Surrogate-model predictions

compound, functional, remark, ideal work of separation [J m-2]
δ-NbN(100) covered by fcc Co(111), surrogate r2SCAN+rVV10, -, 2.87
BeO(101̄0) covered by Co₂FeAl(110), surrogate r2SCAN+rVV10, this method failed a lab check: work of separation, 0.82
Nb₃Te(110) covered by bcc W(100), surrogate r2SCAN+rVV10, -, 6.09
Im-3m Li(110) on C2/m TaAs2(20-1), surrogate r2SCAN+rVV10, -, 2.32
Sm₂O₂S(0001) covered by Si(111), surrogate r2SCAN+rVV10, -, 1.72
P4/mmm TiAl(001) on Immm Ti3B4(001), surrogate r2SCAN+rVV10, -, 3.51
VB₂(101̄1) covered by BaMoO₃(110), surrogate r2SCAN+rVV10, -, 1.63
InGaO₃(0001) covered by TaN(101̄0) (P6̄2m), surrogate r2SCAN+rVV10, this method failed a lab check: work of separation, 2.67
ZrRh₃(111) covered by Sn(100), surrogate r2SCAN+rVV10, -, 2.99
SrBi₂Ta₂O₉(100) covered by LaSF(001), surrogate r2SCAN+rVV10, -, 1.11
SrHCl(001) covered by AlInP₂(112) [zincblende (110)], surrogate r2SCAN+rVV10, -, 0.44
KSmS₂(101̄4) covered by AuSn(101̄0), surrogate r2SCAN+rVV10, this method failed a lab check: work of separation, 0.67